Machine-learning estimates, not calculations

Within ML-r2SCAN+rVV10, P4/mmm TiAl(001)/Pm-3m CoAl(111) is found to have an ideal work of separation (W_sep) of 5.4 J/m^2.

Fd-3m Si(111)/I4_1/amd BaCu2O2(100) was studied in ML-r2SCAN+rVV10, where its ideal work of separation (W_sep) equals 1.4 J/m^2.

Pna2_1 BiInO3(100)/P-4m2 InGaP2(100) [zincblende (110)] was studied in ML-r2SCAN+rVV10, where its ideal work of separation (W_sep) equals 1.4 J/m^2.

Pm-3m NiAl(110)/Pm-3m YPt3(100) was studied in ML-r2SCAN+rVV10, where its ideal work of separation (W_sep) equals 4.1 J/m^2.

P63/mmc LiO(10-10) on P63mc AlN(10-10) was studied in ML-r2SCAN+rVV10, where its ideal work of separation (W_sep) equals 1.2 J/m^2.

Within ML-r2SCAN+rVV10, Pm-3m HoTl(100)/P-3m1 MgCl2(0001) (remark: this method failed a lab check: work of separation) is found to have an ideal work of separation (W_sep) of 0.4 J/m^2.

P-3m1 Ag2F(01-11) on P63/mmc Hf2S(0001) was studied in ML-r2SCAN+rVV10, where its ideal work of separation (W_sep) equals 3.9 J/m^2.

P6_3/mmc V2GaC(0001)/R-3c IrF3(0001) was studied in ML-r2SCAN+rVV10 (remark: this method failed a lab check: work of separation), where its ideal work of separation (W_sep) equals 4.7 J/m^2.